La-Nb-Pd-Ga compound La₂Nb₃PdGa₂ (P3m1, trigonal) / ML-DFT-r2SCAN / G: 30.9 GPa
CsF₃MoO₂ (Imma, orthorhombic) / ML-DFT-r2SCAN / G: 10.6 GPa
PdAgSn (P4/nmm) / ML-DFT-r2SCAN / G: 20.9 GPa
Bi2Cr3PO8 (C2/m) / ML-r²SCAN+U / G: 60 GPa